Estimated by a model fitted to DFT

Q: What does estimated HSE06 give for the Cd_Al-O_i pair in wurtzite AlN (remark: shallow levels aren't counted)?
A: The -1/-3 level below the conduction band minimum is 2.03 eV.

Q: What does surrogate HSE06 give for Ga at a site normally held by O paired with one Li atom in an interstitial position at nearest-neighbour distance in hexagonal La2O3 (remark: shallow levels aren't counted)?
A: The energy of the +4/+2 transition above the valence band top is 2.65 eV.

Q: What does estimated r2SCAN give for B on the Ru site paired with a Ru vacancy in hcp Ru?
A: The long-range migration barrier is 1.59 eV.

Q: What does ML-estimated HSE06 give for Na substituting for Hf paired with a missing O atom in ferroelectric orthorhombic HfO2?
A: The energy gain upon Na_Hf(-1) + v_O(+2) → Na_Hf–v_O(+1) is 1.54 eV.

Task: estimate the ML-estimated HSE06 result for a nearest-neighbor pair of an extra, interstitial chromium atom and gallium replacing a hafnium atom in HfZrO4 [Pc] (an ordered alloy) (remark: shallow levels aren't counted).
Answer: transition level below conduction band (-2/-3) 0.34 eV

Task: estimate the ML-predicted HSE06 result for a nitrogen interstitial beside a Mn_Ce substitution in fluorite CeO2.
Answer: binding energy (attraction positive) for Mn_Ce(-1) + N_i(-1) → Mn_Ce–N_i(-2) 0.97 eV

Task: estimate the surrogate HSE06 result for Na on Si's site next to interstitial Fe in 4H-SiC.
Answer: complex binding energy for total charge -1 2.43 eV

Q: What does surrogate HSE06 give for interstitial Ga atoms with charge +1 in rutile GeO2?
A: The migration barrier is 0.5 eV.

Task: estimate the ML-HSE06 result for Si substituting for Zn paired with a Te_S substitution in zinc-blende ZnS.
Answer: charge-conserving binding energy for Si_Zn(0) + Te_S(0) → Si_Zn–Te_S(0) 0.55 eV

Q: What does ML-HSE give for interstitial vanadium next to a N atom occupying an O lattice site in tetragonal SrTiO3?
A: The complex binding energy (positive means attraction) for N_O^{-} + vanadium_i^{0} ⇌ (N_O–vanadium_i)^{-} is 0.22 eV.

Q: What does ML-estimated HSE06 give for the nearest-neighbour configuration of the In-on-Si substitution and the Si vacancy in Si2N2O [Cmc21]?
A: The energy gain upon In_Si(-1) + v_Si(-2) → In_Si–v_Si(-3) is -0.33 eV.

Task: estimate the ML-predicted r2SCAN result for interstitial Cu, q = 0 in BAs (zinc-blende).
Answer: activation energy for migration 0.94 eV

Task: estimate the surrogate HSE06 result for the nearest-neighbour configuration of the Ni_i defect and Te substituting for O in α-Al2O3.
Answer: binding energy (positive if they attract) (Te_O(0) + Ni_i(+2) → Te_O–Ni_i(+2)) 0.84 eV

Task: estimate the ML-estimated HSE06 result for As in place of one Ge atom paired with Pd replacing a Ge atom in germanium.
Answer: reaction energy gain for As_Ge(+1) + Pd_Ge(0) → As_Ge–Pd_Ge(+1) 0.41 eV

Task: estimate the ML-predicted HSE06 result for the N_i defect next to substitutional As on the O site in beta-Ga2O3 [C2/m] (remark: shallow levels aren't counted).
Answer: thermodynamic +4/+2 level above the valence band 1.63 eV

Task: estimate the ML-estimated HSE06 result for a nearest-neighbor pair of a Se_P substitution and As replacing a P atom in zinc-blende InP [F-43m].
Answer: E_B (neutral) -0.04 eV

Q: What does ML-estimated HSE06 give for Ge_int with charge +2 in WSe2 [P63/mmc] (bulk 2H)?
A: The rate-limiting migration barrier is 1.44 eV.

Q: What does estimated HSE06 give for the Ca_In-Cu_Ga pair in In0.5Ga0.5As, with In and Ga in alternate (001) planes (the real alloy is mostly random) (remark: shallow levels aren't counted)?
A: The location of ε(0/-1) above the valence band edge is 0.09 eV.

Q: What does surrogate HSE06 give for the Ga_As-Fe_i complex in zinc-blende GaAs (remark: shallow levels aren't counted)?
A: The depth of the +1/0 level below the CBM is 1.19 eV.

Q: What does ML-HSE06 give for the B_C-Si_C pair in diamond?
A: The pair binding energy for a Fermi level at mid-gap is -1.37 eV.

Q: What does ML-predicted HSE06 give for a tellurium atom occupying a silicon site next to an extra, interstitial manganese atom in diamond cubic Si [Fd-3m]?
A: The pair binding energy for a Fermi level at the conduction band's bottom is 0.8 eV.

Task: estimate the ML-predicted HSE06 result for Ta on B's site next to interstitial H in bulk hexagonal BN.
Answer: binding energy at E_F = the valence band's top -0.82 eV

Task: estimate the ML-HSE06 result for an extra Cu atom between lattice sites directly beside In on the Sn sublattice in rutile SnO2.
Answer: defect-pair binding energy for In_Sn(0) + Cu_i(+2) → In_Sn–Cu_i(+2) 1.18 eV

Q: What does surrogate HSE06 give for a Fe_i interstitial beside carbon substituting for tin in romarchite (SnO)?
A: The binding energy with the Fermi level at the conduction band's bottom is 1.15 eV.